Estimates from a network trained on simulations for real and hypothetical materials:

amorphous Si0.59La0.41Ox | ML-r2SCAN meta-GGA (remark: a learned potential made the glass) | energy of formation: -3.3 eV per atom
amorphous Ge–Te–Se (11 at.% Ge, 18 at.% Te and 71 at.% Se) | ML-r2SCAN+D3 (remark: a learned potential made the glass) | energy of formation: 0.0 eV per atom
amorphous Si-La-O-N (cation ratio Si:La = 63:37, N/(N+O) = 0.22) | ML-r2SCAN meta-GGA (remark: a learned potential made the glass) | energy of formation: -2.8 eV per atom
amorphous Sc52Sr34Si14 oxide | ML-r2SCAN meta-GGA (remark: a learned potential made the glass) | energy of formation: -3.4 eV per atom
amorphous Sb–Te–S (13 at.% Sb, 78 at.% Te and 9 at.% S) | ML-r2SCAN+D3 (remark: a learned potential made the glass) | energy of formation: 0.1 eV per atom
amorphous O39Mg33Si20Sc8 oxide | ML-r2SCAN meta-GGA (remark: a learned potential made the glass) | energy of formation: -3.0 eV per atom
amorphous Ge22Se78 | ML-r2SCAN+D3 (remark: a learned potential made the glass) | energy of formation: -0.1 eV per atom
amorphous Ge–Si–Sb–S (17 at.% Ge, 21 at.% Si, 46 at.% Sb and 16 at.% S) | ML-r2SCAN+D3 (remark: a learned potential made the glass) | energy of formation: 0.0 eV per atom
amorphous SiSrOx (Si:Sr = 77:23) | ML-r2SCAN meta-GGA (remark: a learned potential made the glass) | energy of formation: -3.0 eV per atom
amorphous Y0.54Si0.27Al0.11Ti0.08Ox | ML-r2SCAN meta-GGA (remark: a learned potential made the glass) | energy of formation: -3.5 eV per atom
amorphous Si86La14 oxynitride with 32% N | ML-r2SCAN meta-GGA (remark: a learned potential made the glass) | energy of formation: -2.4 eV per atom
amorphous Ge–Te–S (29 at.% Ge, 9 at.% Te and 62 at.% S) | ML-r2SCAN+D3 (remark: a learned potential made the glass) | energy of formation: -0.2 eV per atom
amorphous Si94Cr6 oxide | ML-r2SCAN meta-GGA (remark: a learned potential made the glass) | energy of formation: -2.9 eV per atom
amorphous As19Ga63Se18 | ML-r2SCAN+D3 (remark: a learned potential made the glass) | energy of formation: -0.4 eV per atom
amorphous GaLaYOx (Ga:La:Y = 74:17:9) | ML-r2SCAN meta-GGA (remark: a learned potential made the glass) | energy of formation: -2.6 eV per atom
amorphous Ga–Ge–Si (52 at.% Ga, 25 at.% Ge and 23 at.% Si) | ML-r2SCAN+D3 (remark: a learned potential made the glass) | energy of formation: -0.4 eV per atom
amorphous Ge–Si–Sb–Se (24 at.% Ge, 27 at.% Si, 46 at.% Sb and 3 at.% Se) | ML-r2SCAN+D3 (remark: a learned potential made the glass) | energy of formation: 0.0 eV per atom
amorphous SiLaMgOx (Si:La:Mg = 77:13:10) | ML-r2SCAN meta-GGA (remark: a learned potential made the glass) | energy of formation: -3.0 eV per atom
amorphous Sn-Ta-O-N (cation ratio Sn:Ta = 80:20, N/(N+O) = 0.12) | ML-r2SCAN meta-GGA (remark: a learned potential made the glass) | energy of formation: -1.9 eV per atom
amorphous Si45Al37Er18 oxynitride with 6% N | ML-r2SCAN meta-GGA (remark: a learned potential made the glass) | energy of formation: -2.9 eV per atom
amorphous Y0.52Sc0.34Si0.14Ox | ML-r2SCAN meta-GGA (remark: a learned potential made the glass) | energy of formation: -3.5 eV per atom
amorphous Ga–Ge–As–Te–S (8 at.% Ga, 33 at.% Ge, 28 at.% As, 5 at.% Te and 26 at.% S) | ML-r2SCAN+D3 (remark: a learned potential made the glass) | energy of formation: -0.1 eV per atom
amorphous Ge–Sb–S (15 at.% Ge, 34 at.% Sb and 51 at.% S) | ML-r2SCAN+D3 (remark: a learned potential made the glass) | energy of formation: -0.2 eV per atom
amorphous Ga–Si–S (31 at.% Ga, 14 at.% Si and 55 at.% S) | ML-r2SCAN+D3 (remark: a learned potential made the glass) | energy of formation: -0.6 eV per atom
amorphous Sb85Y15 oxynitride with 32% N | ML-r2SCAN meta-GGA (remark: a learned potential made the glass) | energy of formation: -1.4 eV per atom
amorphous Si-Al-O-N (cation ratio Si:Al = 93:7, N/(N+O) = 0.11) | ML-r2SCAN meta-GGA (remark: a learned potential made the glass) | energy of formation: -2.7 eV per atom
amorphous Si0.66Mg0.32Sr0.02Ox | ML-r2SCAN meta-GGA (remark: a learned potential made the glass) | energy of formation: -2.9 eV per atom
amorphous Si0.38Al0.34La0.28Ox | ML-r2SCAN meta-GGA (remark: a learned potential made the glass) | energy of formation: -3.2 eV per atom
amorphous Si–As–Te–S (12 at.% Si, 29 at.% As, 49 at.% Te and 10 at.% S) | ML-r2SCAN+D3 (remark: a learned potential made the glass) | energy of formation: 0.0 eV per atom
amorphous Ge–Si–As–Te–Se (21 at.% Ge, 12 at.% Si, 27 at.% As, 36 at.% Te and 4 at.% Se) | ML-r2SCAN+D3 (remark: a learned potential made the glass) | energy of formation: 0.1 eV per atom
amorphous Si–As–Te (15 at.% Si, 28 at.% As and 57 at.% Te) | ML-r2SCAN+D3 (remark: a learned potential made the glass) | energy of formation: 0.1 eV per atom
amorphous Si71Al29 oxynitride with 28% N | ML-r2SCAN meta-GGA (remark: a learned potential made the glass) | energy of formation: -2.4 eV per atom